Surrogate-model predictions for possibly hypothetical materials

Task: estimate the ML-r2SCAN result for RhPd4In4Al3Mg4 (P2_1/m).
Answer: interband ε2 (1 eV) 37.7

Q: What does ML-r2SCAN give for Cr2Ca3Ge3 (Cmcm)?
A: The sunlight absorbed by an opaque piece is 54.6 %.

Q: What does ML-HSE06 give for Ga2MnSe2S2 (C2)?
A: The birefringence is 0.035.

Task: estimate the ML-r2SCAN result for OsFr3H7 (Fmm2).
Answer: largest longitudinal g 143 mV m/N

Q: What does ML-r2SCAN give for NiY2AsGe5 (Amm2)?
A: The bulk over shear modulus is 1.64.

Task: estimate the ML-r²SCAN + SOC result for beryllium molybdate (P-43m).
Answer: r2SCAN gap with the coupling 4.56 eV

Q: What does ML-r2SCAN give for Ti20Ni2Pt3N9O6 (P-42m)?
A: The mean phonon frequency is 332 cm-1.

Q: What does ML-r²SCAN+rVV10 give for amorphous Si67Co24Nb5Ni4 oxide (remark: a learned potential made the glass)?
A: The mean coordination of the cations is 4.11.